compound & method & remark & gravimetric density [g/cc] \\
\hline
glassy BiTiTeAlO$_{x}$ (Bi:Ti:Te:Al = 43:30:17:10) & ML-r2SCAN+rVV10 & a learned potential made the glass & 6.44 \\
amorphous Hf72Co28 oxynitride with 43% N & ML-r2SCAN+rVV10 & a learned potential made the glass & 9.22 \\
glassy Ga–Sb–Se (32 at.% Ga, 11 at.% Sb and 57 at.% Se) & ML-r2SCAN+rVV10 & a learned potential made the glass & 4.92 \\
glassy Cu–Mg–P–N (30 at.% Cu, 22 at.% Mg, 27 at.% P and 21 at.% N) & ML-DFT (r2SCAN) & a learned potential made the glass & 4.13 \\